Surrogate-model predictions

h-BN in #194, B antisite on the N site neighboring substitutional F on the N site (B_N–F_N)
functional: surrogate HSE
binding energy (positive if they attract) (B_N(0) + F_N(0) → B_N–F_N(0)): 2.7 eV

zinc-blende GaAs, substitutional Ag on the Ga site neighboring an As antisite on the Ga site (Ag_Ga–As_Ga)
functional: ML-predicted HSE
binding energy (positive if they attract) (Ag_Ga(-1) + As_Ga(+1) → Ag_Ga–As_Ga(0)): 1.09 eV

quartz-type GeO2, substitutional Hf on the Ge site neighboring substitutional Mo on the Ge site (Hf_Ge–Mo_Ge)
functional: ML-HSE
binding energy (positive if they attract) (Hf_Ge(0) + Mo_Ge(+2) → Hf_Ge–Mo_Ge(+2)): 0.28 eV

ferroelectric orthorhombic HfO2, substitutional Ba on the Hf site neighboring an interstitial H atom (Ba_Hf–H_i)
functional: ML-HSE
binding energy (positive if they attract) (Fermi level at the host's own trapped hole's level): 0.24 eV